Q: What does ML-r2SCAN+rVV10 give for the Pt(001)/TiO$_{2}$(101) (anatase type) interface (remark: this method failed a lab check)?
A: The interface separation energy is 1.01 J/m^2.

Q: What does ML-r2SCAN+rVV10 give for the Ni(111)/rock salt-structured HfN(001) interface (remark: this method failed a lab check)?
A: The interface separation energy is 3.69 J/m^2.

Task: estimate the ML-r2SCAN+rVV10 result for CuAu(101) on BaSO4(001) (baryte structure) (remark: this method failed a lab check).
Answer: interface separation energy 0.45 J/m^2

Task: estimate the ML-r2SCAN+rVV10 result for the Sr(111)/orthorhombic perovskite-structured SrHfO$_{3}$(001) interface (remark: this method failed a lab check).
Answer: interface separation energy 1.02 J/m^2

Task: estimate the ML-r2SCAN+rVV10 result for the Zr(0001)/MoSi-terminated W5Si3-structured Mo$_{5}$Si$_{3}$(110) interface (remark: this method failed a lab check).
Answer: interface separation energy 4.28 J/m^2

Task: estimate the ML-r2SCAN+rVV10 result for the AgMg(110)/N-terminated antiperovskite-structured Ti$_{3}$AlN(001) interface (remark: this method failed a lab check).
Answer: interface separation energy 1.91 J/m^2

Q: What does ML-r2SCAN+rVV10 give for the Pd(001)/VSi-terminated A15-structured V$_{3}$Si(001) interface (remark: this method failed a lab check)?
A: The interface separation energy is 5.01 J/m^2.

Task: estimate the ML-r2SCAN+rVV10 result for Pt(001) on C(111) (diamond structure) (remark: this method failed a lab check).
Answer: interface separation energy 2.31 J/m^2

Task: estimate the ML-r2SCAN+rVV10 result for K(110) on Ti-ended Ti5Si3(0001) (Mn5Si3 structure) (remark: this method failed a lab check).
Answer: interface separation energy 0.84 J/m^2

Task: estimate the ML-r2SCAN+rVV10 result for the Pd(111)/MnP-structured IrSi(010) interface (remark: this method failed a lab check).
Answer: interface separation energy 4.09 J/m^2

Task: estimate the ML-r2SCAN+rVV10 result for the Cr(110)/B-terminated aluminium diboride-structured ZrB$_{2}$(0001) interface (remark: this method failed a lab check).
Answer: interface separation energy 5.83 J/m^2

Q: What does ML-r2SCAN+rVV10 give for Rh(111) on VN(001) (rock salt structure) (remark: this method failed a lab check)?
A: The interface separation energy is 2.73 J/m^2.

Q: What does ML-r2SCAN+rVV10 give for the Pd(111)/Ta-terminated ε-Fe2N-structured Ta$_{2}$N(0001) interface (remark: this method failed a lab check)?
A: The interface separation energy is 5.71 J/m^2.

Task: estimate the ML-r2SCAN+rVV10 result for the Ir(001)/rock salt-structured NaF(110) interface (remark: this method failed a lab check).
Answer: interface separation energy 0.73 J/m^2

Task: estimate the ML-r2SCAN+rVV10 result for Rh(001) on NiGe(210) (MnP structure) (remark: this method failed a lab check).
Answer: interface separation energy 3.78 J/m^2

Task: estimate the ML-r2SCAN+rVV10 result for the AgMg(110)/fluorite-structured ThO$_{2}$(110) interface (remark: this method failed a lab check).
Answer: interface separation energy 1.09 J/m^2